Values estimated by a neural network for materials that may not exist (not simulated directly)

compound & functional & result \\
\hline
orthorhombic Sr₃GeO(100)/monoclinic Ba₂Bi₂O₅(100) junction & ML-r²SCAN+rVV10 with HSE06 band edges & valence-band edge of Sr₃GeO above that of Ba₂Bi₂O₅ 2.67 eV \\
orthorhombic AlInN₂(010) [wurtzite (10-10)]/tetragonal TaBO₄(100) junction & ML-r²SCAN+rVV10 with HSE06 band edges & valence-band edge of AlInN₂ above that of TaBO₄ 2.13 eV \\
monoclinic ScTaO₄(110)/monoclinic BiO₂(100) junction & ML-r²SCAN+rVV10 with HSE06 band edges & valence-band edge of ScTaO₄ above that of BiO₂ -0.69 eV \\
tetragonal Zn₃P₂(001)/cubic Si(100) junction, coincidence cell 2 & ML-r²SCAN+rVV10 with HSE06 band edges & valence-band edge of Zn₃P₂ above that of Si 0.13 eV \\
orthorhombic As₂O₅(101)/orthorhombic LaYO₃(110) junction & ML-r²SCAN+rVV10 with HSE06 band edges & valence-band edge of As₂O₅ above that of LaYO₃ -1.26 eV \\
tetragonal BaTiO₃(110)/tetragonal NbBO₄(100) junction & ML-r²SCAN+rVV10 with HSE06 band edges & valence-band edge of BaTiO₃ above that of NbBO₄ -0.10 eV \\
P63/mmc CuScO2(11-20) on P21/m TiS3(001) & ML-r²SCAN+rVV10 with HSE06 band edges & valence-band edge of CuScO₂ above that of TiS₃ 0.26 eV \\
tetragonal Zr₃GeO₈(101)/orthorhombic GeAsSe(001) junction & ML-r²SCAN+rVV10 with HSE06 band edges & valence-band edge of Zr₃GeO₈ above that of GeAsSe -0.93 eV \\